| formula | space group | theory | estimated band gap [eV] |
|---|---|---|---|
| C2H6SbCuAs7 | P2_1/c, #14 | ML-HSE06 | 1.64 |
| Y8ICl7O8 | P4/nmm | ML-HSE06 | 4.59 |
| BaB2H6 | R3m, #160 | ML-HSE06 | 5.28 |
| Ca4SnSi4O14·5H2O | P1, #1 | ML-HSE06 | 5.81 |
| ZnCoGeO4 | Cmcm, #63 | ML-HSE06 | 2.81 |
| NbSnAu7Se7O28 | Pba2 | ML-HSE06 | 2.34 |
| Mg4Be6PtN5 | Amm2, #38 | ML-HSE06 | 0.00 |
| RhGeSe3 | P-31m, #162 | ML-HSE06 | 1.05 |
| Sb2TeSe3 | P1, #1 | ML-HSE06 | 0.94 |
| LaSnS6 | P1, #1 | ML-HSE06 | 1.52 |
| Ni2ZnO3 | Cmc2_1, #36 | ML-HSEsol | 2.73 |
| Rb2AgP | Cmcm | ML-G0W0 with spin-orbit coupling | 2.01 |
| K3Ce3NpS8 | R-3m | ML-DD-r²SCANH with spin-orbit coupling | 2.71 |
| Ti2AgTe2Rh | P-43m, #215 | ML-HSE06 | 1.10 |
| Mg2Ti(CN2)N2 | C2/c, #15 | ML-HSE06 | 2.33 |
| YTeBr | P3m1, #156 | ML-HSE06 | 2.31 |
| BaSrAcInO5 | P4/nmm, #129 | ML-HSE06 | 3.44 |
| InSe(PO4)3 | R-3, #148 | ML-HSE06 | 3.96 |
| K6PbMgY4S12 | P-1, #2 | ML-HSE06 | 1.54 |
| La9Sc13P16 | P-31c, #163 | ML-HSE06 | 0.00 |
| AgBeBO3 | R3m, #160 | ML-HSE06 | 3.37 |
| HgLi2S2 | I4_1/amd, #141 | ML-HSE06 | 2.69 |
| HgPtTaO6 | P312, #149 | ML-HSE06 | 0.00 |
| Bi4TeS5 | C2/m, #12 | ML-HSE06 | 0.80 |
| BaSnAsO | P6_3mc, #186 | ML-HSE06 | 0.00 |
| Sr3Ni2In2P4 | P-3m1, #164 | ML-HSE06 | 0.00 |
| AgInGa2Cl8 | P-3, #147 | ML-HSE06 | 4.35 |
| Rb2CdGe | Cmcm, #63 | ML-HSE06 | 0.50 |
| In10As2Ru3O30 | P-3m1, #164 | ML-HSE06 | 1.59 |
| Tl2CaF8 | C2/m, #12 | ML-HSE06 | 4.48 |
| Ca4PdGaN2 | Amm2, #38 | ML-HSE06 | 0.00 |
| Ag4BiRuCl2F11 | Pnnm, #58 | ML-HSE06 | 0.63 |